A fitted model's guesses for known or invented materials (not first-principles results)

Task: estimate the ML-r²SCAN+rVV10 result for NiAl(110) in contact with B-terminated AlB2(10−14) (aluminium diboride type) (remark: this method failed a lab check).
Answer: work of separation 2.65 J/m²

Task: estimate the ML-r2SCAN meta-GGA result for the Al2 Ru3 Sc1 (11-20) surface [P-3m1].
Answer: surface energy 2.20 J/m2

Q: What does ML-r2SCAN meta-GGA give for the Ca1 Mo1 O6 Sr2 (001) surface [I4/m] (from the bulk band edges)?
A: The ionization energy is 5.23 eV.

Task: estimate the ML-G0W0 with spin-orbit coupling result for Al3 Cd1 Sb3 Te1 [R-3].
Answer: predicted band gap 1.78 eV

Task: estimate the ML-r²SCAN+rVV10 result for the YCBr bilayer (remark: this method failed a lab check).
Answer: work of separation 0.226 J/m²

Task: estimate the ML-r2SCAN meta-GGA result for V3Mo21Pd2O [R-3m].
Answer: phonon-limited resistivity at 300 K 42.1 μΩ cm

Q: What does ML-HSE06 hybrid DFT give for V_O in Dy1 O4 Ta1 [P2/c] (remark: further charges may be stable; 4f levels left out)?
A: The transition level above valence band (+1/0) is 3.90 eV.

Task: estimate the ML-r²SCAN with HSE06 band edges result for a CuAl contact on CdS(10-10) (remark: this method failed a lab check).
Answer: electron barrier 0.07 eV